Q: What does ML-r2SCAN+rVV10 give for monoclinic CsRbIn$_{2}$Sb$_{8}$ (P2, monoclinic) (temperature: 300)?
A: The mean lattice thermal conductivity with one isotope of each element at 300 K by the Boltzmann equation in r2SCAN is 0.6 W/(m K).

Task: estimate the ML-r2SCAN+rVV10 with HSE06 band edges result for Sb$_\text{i}$ in tetragonal ScAlSb$_{2}$ (P$\bar{4}$m2, tetragonal) (at the defect's most favorable μ limit) (remark: further charges may be stable).
Answer: formation energy with Fermi level in mid gap 1.7 eV

Q: What does ML-r2SCAN+rVV10 give for neutral V$_\text{Te}$ in orthorhombic Ge$_{2}$Te (Pmma, orthorhombic) (Te-rich growth conditions)?
A: The defect formation energy is 1.7 eV.

Q: What does ML-r2SCAN+rVV10 with HSE06 band edges give for Fm-3m Co(110) on F-43m GaSb(100) (remark: this method failed a lab check)?
A: The electron barrier is 0.6 eV.

Q: What does ML-r2SCAN give for rhombohedral AgTi$_{2}$(VO$_{4}$)$_{3}$ (R$\bar{3}$c, rhombohedral)?
A: The mean electron mass is 2.2 electron masses.

Task: estimate the ML-r2SCAN+rVV10 result for the (131) orthorhombic SiClF$_{3}$ surface (Cmc2$_{1}$, orthorhombic).
Answer: surface energy 0.1 J/m²

Q: What does ML-r2SCAN+rVV10 give for monoclinic Ti(CO$_{3}$)$_{2}$ (P2$_{1}$/c, monoclinic)?
A: The shear modulus is 29 GPa.

Task: estimate the ML-r2SCAN+rVV10 with HSE06 band edges result for an IrO$_{2}$ (110) contact to Ca$_{2}$Sn (001) (remark: this method failed a lab check).
Answer: electron barrier 0.6 eV